This document contains no calculations or measurements, only machine-learned estimates of what each named method would give. Some random noise has been added.

Surrogate HSE06 defect-pair binding energy (all species neutral, positive for attraction) for a single Li interstitial paired with substitutional Sb on the Si site at nearest-neighbour distance in SiGe, ordered as zinc blende (the real alloy is random): -0.1 eV.
Surrogate HSE06 binding energy (energy released when two neutral defects form a neutral pair) for the 1NN complex of one N atom in an interstitial position with Bi on the C sublattice in C: about 3.91 eV.
The table lists the surrogate r2SCAN segregation energy (final minus initial energy as the dopant leaves the semiconductor interior for the best interface site) for an interstitial Mo atom at the interface of Ge(001) with an overlayer of Au (remark: an idealized interface) as -1.98 eV.
With the surrogate HSE06 functional, the neutral complex binding energy for a pair of adjacent defects in crystalline InGaZnO4, with Ga and Zn ordered in rows comprising one H atom in an interstitial position and the Li interstitial works out to 0.5 eV.
For Mn on a host lattice site with an extra H atom between lattice sites as its nearest neighbour in Ge (Fd-3m) (remark: all defects neutral), the defect-defect binding energy expected from surrogate HSE06 is about 2.2 eV.
The value we adopt for the surrogate r2SCAN+rVV10 relaxed work of separation (cost per unit area of detaching the film, with the impurity on the more favourable face) of CaMoO4(001) (scheelite structure) covered first with Cl at an areal density of 7.4 nm^-2 and then with Au(001) (remark: this method failed a lab check: a work of adhesion's change between two substrates) is 0.5 J/m².
For a system consisting of the Mo_Si substitutional defect and the Nb_i defect in adjacent positions in the silicon lattice, the surrogate HSE06 pair dissociation energy (energy needed to split the neutral pair into isolated neutral defects) is 2.2 eV.
Within the surrogate HSE06 approximation, the incremental binding energy (separate cluster and interstitial minus the combined complex, all neutral) for the complex formed when one W atom in an interstitial position joins the Ga3V cluster in Ge (Fd-3m) takes the value about 2.8 eV.
[surrogate HSE06] The neutral binding energy (referenced to the two isolated neutral defects, positive if pairing is favoured) for the centre in zinc-blende GaAs resulting from the capture of vanadium at an interstitial site by an empty As lattice site is 2.7 eV.
For WGe2 on Si(110) with the Co interstitial at the interface (remark: an idealized interface), we find the surrogate r2SCAN segregation energy (final minus initial energy as the dopant leaves the semiconductor interior for the best interface site) to be about -1.3 eV.
The overall binding energy for the dopant-decorated vacancy Sb2CV in Si (Fd-3m) (remark: all defects neutral), according to surrogate HSE06, is 3.6 eV.
Question: For TiAl(101) bonded to CrB-type TaB(111) with 11.7 atoms of C per square nanometre in between (remark: not checked against measurements), what is the film-substrate work of separation (including relaxation, with the impurity remaining on the surface where it is more stable) in surrogate r2SCAN? Answer: about 3.9 J/m2.
For SiGe containing an extra Al atom between lattice sites and Be on the Ge sublattice as nearest neighbours, surrogate HSE06 gives the binding energy (neutral pair relative to its separate neutral parts, positive if bound) as 2.47 eV.
Entry for the Ag interstitial at the Si(001) face beneath a layer of amorphous Si0.9Ge0.1O2 (remark: an idealized interface; a learned potential made the glass): surrogate r2SCAN segregation energy (energy change on moving the dopant from inside the semiconductor to its most stable interface site) = -2.5 eV.
This section concerns an extra Ru atom between lattice sites immediately neighbouring Cd on the Ge sublattice in SiGe, ordered as zinc blende (the real alloy is random) (remark: all defects neutral), whose pair binding energy in surrogate HSE06 is 1.7 eV.
For a system consisting of a film of Pt(111) on SiO2(101) (α-cristobalite structure) with C at a dose of 7.3e14 cm^-2 at the interface (remark: not checked against measurements), the surrogate r2SCAN relaxed separation energy per unit area is 0.1 J/m².
